ordered Cs$_{0.75}$K$_{0.25}$Te in Immm, No. 71
functional: ML-HSE06
predicted SOC-corrected band gap: 1.18 eV

Ca$_{2}$Mg$_{2}$N$_{4}$Pu in C2/m, No. 12
functional: ML-r²SCANh
predicted SOC-corrected band gap: 1.27 eV

In6Se7 in P21/m
functional: ML-r²SCAN+rVV10
predicted SOC-corrected band gap: 0.02 eV

ordered RbSe$_{0.5}$S$_{1.5}$ in Pnma, No. 62
functional: ML-HSE06
predicted SOC-corrected band gap: 2.99 eV

ordered USi$_{0.5}$Ge$_{1.5}$Ni$_{4}$ in Fm$\bar{3}$m, No. 225
functional: ML-r²SCAN
predicted SOC-corrected band gap: 0.00 eV

BrHSeSr in C2/m, No. 12
functional: ML-r²SCAN+rVV10
predicted SOC-corrected band gap: 3.82 eV

Al$_{15}$Cu$_{12}$FeSc$_{10}$ in C2/c, No. 15
functional: ML-r²SCAN
predicted SOC-corrected band gap: 0.00 eV

CuCd2GaS4 in P2
functional: ML-HSE06+D3
predicted SOC-corrected band gap: 1.94 eV